Estimated by a model fitted to DFT

According to surrogate r2SCAN, diffusion of interstitial P in θ-Al₂O₃ (1+ charge state) has a migration barrier of 0.74 eV. According to ML-predicted r2SCAN, diffusion of interstitial Zr in 3C-CSi (1+ charge state) has a migration barrier of 1.93 eV.